Surrogate-model predictions

Fd-3m Si(110) on P-3m1 BaMg2As2(0001)
functional: surrogate r2SCAN+rVV10
work of separation (WoS): 1.08 J/m²

Pm-3m AuZn(110) on R-3 CaSnF6(01-12)
functional: surrogate r2SCAN+rVV10
remark: this method failed a lab check: work of separation
work of separation (WoS): 0.46 J/m²

bcc Nb (110)/AlB2-type YSi₂ (11-20)
functional: surrogate r2SCAN+rVV10
work of separation (WoS): 3.11 J/m²

I222 Ag2BaSnSe4(010) on P212121 ZnO2H2(010)
functional: surrogate r2SCAN+rVV10
work of separation (WoS): 0.75 J/m²

CuAu (101)/NaTaO₃ (120)
functional: surrogate r2SCAN+rVV10
remark: this method failed a lab check: a work of adhesion's change between two substrates
interfacial cleavage energy: 0.55 J/m²

zinc-blende ZnTe (110)/half-Heusler YNiSb (100)
functional: surrogate r2SCAN+rVV10
work of separation (WoS): 0.93 J/m²

fcc Ag (100)/tetragonal TmOI (001)
functional: surrogate r2SCAN+rVV10
remark: this method failed a lab check: work of separation
work of separation (WoS): 0.56 J/m²

Pm-3m Cu3Au(110) on Pm-3m PrMg(100)
functional: surrogate r2SCAN+rVV10
work of separation (WoS): 2.67 J/m²

tetragonal TaO₂ (110)/rhombohedral NaLuS₂ (0001)
functional: surrogate r2SCAN+rVV10
remark: this method failed a lab check: work of separation
work of separation (WoS): 0.57 J/m²

Fm-3m LiBr(100) on P-4m2 HgCdTe2(100) [zincblende (110)]
functional: surrogate r2SCAN+rVV10
work of separation (WoS): 0.19 J/m²

I41md NbAs(001) on Immm Nb3B4(001)
functional: surrogate r2SCAN+rVV10
work of separation (WoS): 4.19 J/m²

rhombohedral Bi (01-12)/monoclinic ZnSiO₃ (110)
functional: surrogate r2SCAN+rVV10
remark: this method failed a lab check: work of separation
work of separation (WoS): 0.44 J/m²